This document contains no calculations or measurements, only machine-learned estimates of what each named method would give. Some random noise has been added.

The surrogate r2SCAN result for the interfacial work of separation (both surfaces relaxed, impurity retained by the one that binds it more strongly) of the Sb(0001)/matlockite-type LaOBr(001) interface with 7.3e14 atoms/cm² of O (remark: not checked against measurements) is 0.14 J/m².
The surrogate r2SCAN functional places the interface segregation energy (lowest-energy interface site minus semiconductor bulk site) for P occupying one Ge site at the Ge(001) face beneath a layer of Al (fcc) (remark: an idealized interface) at -1.6 eV.
The entry for substitutional P on the O site and a single F interstitial in adjacent positions in the SrTiO3 (I4/mcm) lattice records the surrogate HSE06 neutral-state binding energy as 1.2 eV.
The surrogate HSE06 result for the neutral binding energy (referenced to the two isolated neutral defects, positive if pairing is favoured) of a complex of the La-on-Ge substitution and interstitial Mn at nearest-neighbour separation in SiGe is 2.44 eV.
Within the surrogate r2SCAN approximation, the interfacial segregation energy for an extra Ag atom between lattice sites in the interfacial region of NbO/Si(111) (remark: an idealized interface) takes the value about -1.50 eV.
At the surrogate r2SCAN+rVV10 level, the relaxed film-substrate work of separation for Ag(001) deposited over H impurities at 1.3e15 cm⁻² on tugarinovite-type MoO2(100) (remark: this method has passed no lab check, and failed one on pairs that react) is about 1.1 J/m².
Within surrogate r2SCAN, the best-site segregation energy for Sn at a site normally held by Si at the boundary between Si(110) and a film of TiN (rock salt) (remark: an idealized interface) comes to about -0.24 eV.
Note on one Li atom in place of a host Ga atom and Pd at an interstitial site on neighbouring sites in zinc-blende GaAs (remark: all defects neutral): defect-pair binding energy with surrogate HSE06 is about 1.5 eV.
If you need the interfacial dopant segregation energy for C on a host lattice site sitting between the Y film and the Ge(111) surface (remark: an idealized interface), surrogate r2SCAN gives about -1.2 eV.
